These notes report only estimates from a machine-learned model of what the named methods would give, not calculations or measurements. Some random noise has been added.

Our ML-HSE06 estimate of the pair dissociation energy (energy needed to split the neutral pair into isolated neutral defects) for Nb at an interstitial site and interstitial Cr in adjacent positions in the Ge (Fd-3m) lattice is 1.8 eV.
For a substitutional Cl atom and Zn on a host lattice site in adjacent positions in the germanium lattice, the neutral-state binding energy at the ML-HSE06 level of theory is 1.6 eV.
We consider one Zr atom in an interstitial position as a nearest neighbour of an extra Pt atom between lattice sites in Si (remark: all defects neutral), for which the ML-HSE06 pair binding energy is 0.9 eV.
The ML-HSE06 functional places the pair binding energy (energy of the isolated neutral defects minus that of the neutral pair) for the Pd-on-Ge substitution directly beside Be on the Ge sublattice in Ge at about 0.6 eV.
The ML-HSE06 pair binding energy (energy of the isolated neutral defects minus that of the neutral pair) for a substitutional Mn atom next to the Cu_Si substitutional defect in silicon is 0.7 eV.
For the defect in silicon made by adding a single Ag interstitial to a vacancy decorated with one Ge on adjacent substitutional sites, we find the ML-HSE06 trapping energy (energy released when the neutral cluster binds one more neutral interstitial) to be 4.54 eV.
Going by ML-HSE06, the defect-pair binding energy for the first-neighbour pair formed by the Na_i defect and an interstitial Li atom in silicon (remark: all defects neutral) should be about 0.7 eV.
The predicted binding energy of the added interstitial for the vacancy-centred In2V cluster in Si with one Cu atom in an interstitial position attached (remark: all defects neutral), using ML-HSE06, is 2.28 eV.
Estimated cluster binding energy (isolated neutral vacancy and dopants minus the neutral cluster) for a dopant-vacancy complex of composition C2Sb2V in Ge (Fd-3m) (ML-HSE06): 3.5 eV.
The short answer is that the ML-HSE06 pairwise binding energy for interstitial Zn and the Sr_Si substitutional defect side by side in SiGe (F-43m) (remark: all defects neutral) is 2.9 eV.
System: a complex of Pd at a site normally held by Ge and the H_Ge substitutional defect at nearest-neighbour separation in germanium (remark: all defects neutral); functional: ML-HSE06; pair binding energy: about 1.69 eV.
For the dopant-decorated vacancy SeNV in Ge (remark: all defects neutral), we find the ML-HSE06 overall binding energy to be 4.0 eV.
Note on Na at an interstitial site with substitutional Sr as its nearest neighbour in germanium (remark: all defects neutral): pair binding energy with ML-HSE06 is about 2.1 eV.
Method: ML-HSE06; property: pair binding energy (energy of the isolated neutral defects minus that of the neutral pair); structure: the Re_Si substitutional defect and S at an interstitial site side by side in silicon; value: about 1.0 eV.
